Provenance: each value below was estimated by a machine-learned model emulating the named method, and none was calculated or measured. Some random noise has been added.

Based on ML-hybrid DFT (HSE06), the binding energy (positive if they attract) (between neutral defects) for Mn on Ge's site next to interstitial Cr in diamond-cubic Ge (Fd-3m) is estimated at about 2.8 eV.
For one chlorine atom in an interstitial position added to a vacancy with one Te on neighbouring lattice sites in diamond cubic Si (Fd-3m) (remark: all defects neutral), the binding energy of the added interstitial expected from ML-hybrid DFT (HSE06) is about 3.58 eV.
Property: capture energy (drop in energy on adding one neutral interstitial to the neutral cluster); system: interstitial sodium added to a monovacancy with four Ge substituted in its first shell in diamond cubic Si (Fd-3m); ML-hybrid DFT (HSE06) value: 2.33 eV.
The ML-hybrid DFT (HSE06) prediction for the pair binding energy for neutral defects (positive means attraction) of interstitial Ag next to interstitial O in diamond-cubic Ge (Fd-3m) is 0.6 eV.
